Estimates for ideal, clean interfaces

Q: What does ML-r²SCAN+rVV10 give for the CdZnTe2(112) [P-4m2] [zincblende (110)]/AgGaTe2(110) [I-42d] interface?
A: The separation work is 0.82 J m⁻².

Q: What does ML-r²SCAN+rVV10 give for the SrPd5(0001) [P6/mmm]/CoSi(111) [P2_13] interface?
A: The separation work is 3.92 J m⁻².

Task: estimate the ML-r²SCAN+rVV10 result for the CoGe(001) [C2/m]/MnIr(110) [P4/mmm] interface.
Answer: separation work 4.27 J m⁻²

Task: estimate the ML-r²SCAN+rVV10 result for Pm-3m NbIr3(100) on P4/nmm NdOCl(001) (remark: this method failed a lab check: work of separation).
Answer: separation work 1.16 J m⁻²

Task: estimate the ML-r²SCAN+rVV10 result for the WSe2(0001) [P6_3/mmc]/LaOBr(001) [P4/nmm] interface.
Answer: separation work 0.24 J m⁻²

Q: What does ML-r²SCAN+rVV10 give for the Nb5N6(0001) [P6_3/mcm]/Ir(111) [Fm-3m] interface?
A: The separation work is 2.89 J m⁻².

Q: What does ML-r²SCAN+rVV10 give for the Fe(100) [Im-3m]/V2C(110) [Pbcn] interface?
A: The separation work is 4.94 J m⁻².

Task: estimate the ML-r²SCAN+rVV10 result for Fd-3m LaRh2(110) on Cmcm CaPtO3(110) (remark: this method failed a lab check: work of separation).
Answer: separation work 4.33 J m⁻²

Q: What does ML-r²SCAN+rVV10 give for the SmRh(100) [Pm-3m]/Ca2Sn(100) [Pnma] interface (remark: this method failed a lab check: work of separation)?
A: The separation work is 2.22 J m⁻².

Q: What does ML-r²SCAN+rVV10 give for the TaS2(0001) [P6_3/mmc]/CuGaSe2(101) [I-42d] interface (remark: this method failed a lab check: work of separation)?
A: The separation work is 0.41 J m⁻².

Q: What does ML-r²SCAN+rVV10 give for Y(0001) on Al-ended Ta2AlC(0001) (211 MAX structure) (remark: this method has passed no lab check, and failed one on pairs that react)?
A: The ideal work of separation (W_sep) is 2.96 J m⁻².

Q: What does ML-r²SCAN+rVV10 give for Re-terminated ReB2(0001) covered by Sn(100) (remark: this method has passed no lab check, and failed one on pairs that react)?
A: The ideal work of separation (W_sep) is 3.11 J m⁻².

Task: estimate the ML-r²SCAN+rVV10 result for the LaCuO3(01-12) [R-3c]/BiO2(100) [C2/c] interface (remark: this method failed a lab check: work of separation).
Answer: separation work 0.94 J m⁻²

Q: What does ML-r²SCAN+rVV10 give for the TiSi2(111) [Fddd]/PtSb(10-10) [P6_3/mmc] interface?
A: The separation work is 1.84 J m⁻².

Task: estimate the ML-r²SCAN+rVV10 result for the ErMg(100) [Pm-3m]/NiGe(001) [Pnma] interface.
Answer: separation work 3.37 J m⁻²

Q: What does ML-r²SCAN+rVV10 give for the Na2PtO2(011) [Immm]/SiSe2(110) [Ibam] interface?
A: The separation work is 0.37 J m⁻².

Q: What does ML-r²SCAN+rVV10 give for the CuMnAs(001) [P4/nmm]/Nb3Pt(110) [Pm-3n] interface?
A: The separation work is 3.98 J m⁻².

Task: estimate the ML-r²SCAN+rVV10 result for the NbIr3(100) [Pm-3m]/CoPt(100) [P4/mmm] interface.
Answer: separation work 5.48 J m⁻²

Q: What does ML-r²SCAN+rVV10 give for the RuAl(111) [Pm-3m]/HfO2(101) [P4_2/nmc] interface (remark: this method failed a lab check: work of separation)?
A: The separation work is 1.93 J m⁻².

Task: estimate the ML-r²SCAN+rVV10 result for the LiTl(110) [Pm-3m]/YSe(100) [Fm-3m] interface.
Answer: separation work 0.72 J m⁻²

Q: What does ML-r²SCAN+rVV10 give for the Ag3Sn(001) [Pmmn]/BaMg2Sb2(10-11) [P-3m1] interface (remark: this method failed a lab check: work of separation)?
A: The separation work is 0.8 J m⁻².

Task: estimate the ML-r²SCAN+rVV10 result for Cmcm NiB(111) on I41/amd YSi2(103).
Answer: separation work 2.01 J m⁻²

Q: What does ML-r²SCAN+rVV10 give for the GaN(100) [F-43m]/SiC2N4(100) [Pn-3m] interface?
A: The separation work is 2.55 J m⁻².

Q: What does ML-r²SCAN+rVV10 give for Cmcm TaB(010) on Fm-3m ThP(100)?
A: The separation work is 2.95 J m⁻².